# Values estimated by a neural network for possibly hypothetical materials

When trigonal Al8 As35 Ni1 Sc15 (No. 156) is calculated with ML-DFT-r2SCAN, the v_l is 5.4 km s⁻¹.
When orthorhombic Ba1 Mg5 Rh2 (No. 71) is calculated with ML-DFT-r2SCAN, the v_l is 4.2 km s⁻¹.
When monoclinic P1 S2 (No. 4) is calculated with ML-r2SCAN+rVV10, the v_l is 3.7 km s⁻¹.
When orthorhombic Al1 As4 Ge2 Sn1 (No. 42) is calculated with ML-DFT-r2SCAN, the v_l is 4.2 km s⁻¹.
We ran ML-DFT-r2SCAN on tetragonal Bi2 Ti1 Zn9 (No. 123) and found that its v_l is 3.5 km s⁻¹.
We ran ML-DFT-r2SCAN on monoclinic In1 Sc2 Zn2 (No. 12) and found that its v_l is 4.9 km s⁻¹.
We ran ML-DFT-r2SCAN on orthorhombic Ag3 Au2 Sn1 (No. 70) and found that its v_l is 3.2 km s⁻¹.
When Ta5Ir3 (P63/mcm) is calculated with ML-DFT-r2SCAN, the v_l is 4.8 km s⁻¹.
When orthorhombic Al2 Ce5 Ru3 (No. 38) is calculated with ML-DFT-r2SCAN, the v_l is 3.8 km s⁻¹.
When hexagonal Ca1 Pt5 (No. 191) is calculated with ML-DFT-r2SCAN, the v_l is 4.3 km s⁻¹.
When orthorhombic Cr5 Li1 P2 Se7 (No. 65) is calculated with ML-DFT-r2SCAN, the v_l is 4.5 km s⁻¹.
When monoclinic In2 Mn1 S14 Y6 (No. 6) is calculated with ML-DFT-r2SCAN, the v_l is 5.0 km s⁻¹.